These calculated values have been blurred a little, so none is exact.

For the energy barrier for three-dimensional migration of W migration by the interstitial mechanism in Sc2O3 (Ia-3, bixbyite, charge +6) (remark: r2SCAN's barrier changed by -1.05 eV from the smaller supercell to the larger, so it may not be converged in the cell's size; In r2SCAN a form with the displaced host atom further from the guest, or the host further rearranged, lies up to 1.3 eV below the lowest compact form), approximate r2SCAN yields 2.60 eV.
For diffusion of C-site In via C vacancies in diamond-cubic C (q=-2, unpaired electrons: 1) (remark: r2SCAN's barrier changed by -0.86 eV from the smaller supercell to the larger, so it may not be converged in the cell's size), the energy barrier for three-dimensional migration expected from approximate HSE06 is about 10.1 eV.
Entry for diffusion of interstitial Ag in ordered zinc-blende In0.5Ga0.5As (q=+1): approximate HSE06 energy barrier for three-dimensional migration = 0.60 eV.
For diffusion of interstitial H in 4H-SiC (q=-1), the migration barrier in the (0 0 1) plane at the approximate HSE06 level of theory is 3.1 eV.
With exchange and correlation described by approximate HSE06, the migration barrier Em in the [0 0 1] direction for diffusion of interstitial F in rutile SnO2 (q=-1) is 0.3 eV.
Approximate HSE06 puts the migration barrier in the (0 0 1) plane for La migration by the vacancy mechanism in YOF (R-3m, rhombohedral, on Y's site, paired with a vacancy of Y, charge -3) at 3.2 eV.
